Compound  Space group  Case  Theory  Remark  Formation energy with Fermi level at valence band top (charge 0) [eV]
K3Ag3As2  R-3m  N on As's site, in the growth that favours it most  ML-r2SCAN+rVV10 with HSE06 band edges  further charges may be stable  2.97
Cu<sub>2</sub>CdSiSe<sub>4</sub>  I-42m, tetragonal  Cd on the Cu site, in the growth that favours it most  ML-r2SCAN+rVV10 with HSE06 band edges  further charges may be stable  1.30
AlNbO4  I41/a  interstitial O, in the growth that favours it most  ML-r2SCAN with HSE06 band edges  further charges may be stable  3.30
Y<sub>4</sub>As<sub>2</sub>Se<sub>3</sub>  P-3m1, trigonal  Y on the As site, in the growth that favours it most  ML-r2SCAN with HSE06 band edges  further charges may be stable  2.82
CeHf3O8  P-1  Zr on Ce's site, in the growth that favours it most  ML-r2SCAN with HSE06 band edges  further charges may be stable  -0.05
ordered Hg<sub>0.25</sub>Cd<sub>0.75</sub>S  P-43m, cubic  vanadium replacing Cd, in the growth that favours it most  ML-r2SCAN+rVV10 with HSE06 band edges  further charges may be stable  1.44
Cs3LaY2S6  C2/m  S vacancy, in the growth that favours it most  ML-r2SCAN+rVV10 with HSE06 band edges  further charges may be stable  1.33
Rb<sub>3</sub>Hf<sub>7</sub>TiAuO<sub>17</sub>  P2<sub>1</sub>, monoclinic  Ge replacing Ti, in the growth that favours it most  ML-r2SCAN with HSE06 band edges  further charges may be stable  0.57
Ba<sub>2</sub>CaAl<sub>2</sub>P<sub>4</sub>  C2/m, monoclinic  Mg replacing Al, in the growth that favours it most  ML-r2SCAN+rVV10 with HSE06 band edges  further charges may be stable  0.69
Hg3Zn3Se4S2  Pmc21  S vacancy, in the growth that favours it most  ML-r2SCAN+rVV10 with HSE06 band edges  further charges may be stable  1.05
CaGeO<sub>3</sub>  Pnma, orthorhombic  Li replacing Ca, in the growth that favours it most  ML-r2SCAN with HSE06 band edges  further charges may be stable  2.22
ordered ZnTe<sub>0.75</sub>Se<sub>0.25</sub>  P-43m, cubic  Eu replacing Zn, in the growth that favours it most  ML-r2SCAN+rVV10 with HSE06 band edges  further charges may be stable  1.81
Al<sub>4</sub>C<sub>3</sub>  R-3m, rhombohedral  Ni replacing Al, in the growth that favours it most  ML-r2SCAN with HSE06 band edges  further charges may be stable  3.41
Ba<sub>2</sub>LaAg<sub>5</sub>S<sub>6</sub>  C2/m, monoclinic  Ag on the Ba site, in the growth that favours it most  ML-r2SCAN with HSE06 band edges  further charges may be stable  1.33
Ca<sub>5</sub>Ga<sub>6</sub>O<sub>14</sub>  Cmc2<sub>1</sub>, orthorhombic  S replacing O, in the growth that favours it most  ML-r2SCAN with HSE06 band edges  further charges may be stable  0.87
Bi<sub>3</sub>InSi<sub>6</sub>O<sub>18</sub>  R3, rhombohedral  Sn replacing In, in the growth that favours it most  ML-r2SCAN with HSE06 band edges  further charges may be stable  1.38
CdInAsS  R3m, rhombohedral  Li replacing Cd, in the growth that favours it most  ML-r2SCAN+rVV10 with HSE06 band edges  further charges may be stable  1.04
GaF<sub>3</sub>  P6<sub>3</sub>/mmc, hexagonal  interstitial Ga, in the growth that favours it most  ML-r2SCAN+rVV10 with HSE06 band edges  further charges may be stable  3.83
LiHo3Ge2O8F2  C2/c  Sb on Ge's site, in the growth that favours it most  ML-r2SCAN with HSE06 band edges  further charges may be stable  1.78
AgS2  Cc  O on S's site, in the growth that favours it most  ML-r2SCAN with HSE06 band edges  further charges may be stable  0.82
MgTe  P6<sub>3</sub>/mmc, hexagonal  Co replacing Mg, in the growth that favours it most  ML-r2SCAN+rVV10 with HSE06 band edges  further charges may be stable  0.89
In4As3P  P-43m  C on P's site, in the growth that favours it most  ML-r2SCAN+rVV10 with HSE06 band edges  further charges may be stable  2.91
rhombohedral SnTe  -  Te vacancy, in the growth that favours it most  ML-r2SCAN+rVV10 with HSE06 band edges  further charges may be stable  1.69
AlGeP  P3m1, trigonal  C replacing P, in the growth that favours it most  ML-r2SCAN with HSE06 band edges  further charges may be stable  1.59
TiSiO4  F-43m  interstitial H, in the growth that favours it most  ML-r2SCAN with HSE06 band edges  further charges may be stable  2.44
CuVO3  R-3  Cu vacancy, in the growth that favours it most  ML-r2SCAN with HSE06 band edges  further charges may be stable  1.04
SrCaMgP<sub>2</sub>  Cmc2<sub>1</sub>, orthorhombic  Ca on the Mg site, in the growth that favours it most  ML-r2SCAN with HSE06 band edges  further charges may be stable  0.58
Na<sub>2</sub>HfSi<sub>2</sub>O<sub>7</sub>  P-1, triclinic  Hf vacancy, in the growth that favours it most  ML-r2SCAN with HSE06 band edges  further charges may be stable  7.67
ordered Cd<sub>0.5</sub>Zn<sub>0.5</sub>Se  Pmn2<sub>1</sub>, orthorhombic  Sc replacing Zn, in the growth that favours it most  ML-r2SCAN+rVV10 with HSE06 band edges  further charges may be stable  1.30
BiGaTe  Cm, monoclinic  S replacing Te, in the growth that favours it most  ML-r2SCAN+rVV10 with HSE06 band edges  further charges may be stable  0.23
In3AlSb4  P-43m  Sc on In's site, in the growth that favours it most  ML-r2SCAN+rVV10 with HSE06 band edges  further charges may be stable  1.44